Please note that all values here are machine-learned estimates of the indicated method's results, not actual calculations or measurements. Some random noise has been added.

In this work, the dopant segregation energy for the Ag_i defect at the Ge(100) face beneath a layer of PtIn2 (relaxed from COD 9009697) (remark: an idealized interface) at the ML-predicted DFT (r2SCAN) level is -1.9 eV.
This section concerns the C49-TiSi2 (C49)/Ge(110) interface with the Sc interstitial (remark: an idealized interface), whose segregation energy (energy change on moving the dopant from inside the semiconductor to its most stable interface site) in ML-predicted DFT (r2SCAN) is -2.21 eV.
In the case of a single Cl interstitial at the boundary between SiGe(110) and a film of VGe2 (remark: an idealized interface), the interfacial dopant segregation energy from ML-predicted DFT (r2SCAN) is -2.48 eV.
Going by ML-predicted DFT (r2SCAN), the interface segregation energy (lowest-energy interface site minus semiconductor bulk site) for Ge substituting for Si located at the Si(100)/Ga boundary (remark: an idealized interface) should be -0.34 eV.
With the ML-predicted DFT (r2SCAN) functional, the segregation energy per dopant atom for the Mg_Ge substitutional defect at the interface of NiSi on Ge(100) (remark: an idealized interface) works out to -2.03 eV.
The short answer is that the ML-predicted DFT (r2SCAN) interface segregation energy for Na at an interstitial site at the boundary between Ge(110) and a film of CaSi (remark: an idealized interface) is about -0.47 eV.
For Hf at an interstitial site at the junction of Zr0.2Ti0.8O2 and Ge(100) (remark: an idealized interface; a learned potential made the glass), the ML-predicted DFT (r2SCAN) interfacial segregation energy is -6.2 eV.
Here the interface segregation energy (lowest-energy interface site minus semiconductor bulk site) for the Ta0.7Ga0.3O2.2/Si(100) heterointerface hosting Au at an interstitial site (remark: an idealized interface; a learned potential made the glass) is given by ML-predicted DFT (r2SCAN) as -1.1 eV.
Going by ML-predicted DFT (r2SCAN), the interface segregation energy (referenced to the dopant inside the semiconductor, negative if the best interface site attracts it) for an interface between Be and Ge(111) containing one C atom in an interstitial position (remark: an idealized interface) should be -1.9 eV.
The value we adopt for the ML-predicted DFT (r2SCAN) energy of segregation (dopant at the optimal interface site minus dopant in the semiconductor) of one Cu atom in an interstitial position where V4As3 meets Si(111) (remark: an idealized interface) is -1.1 eV.
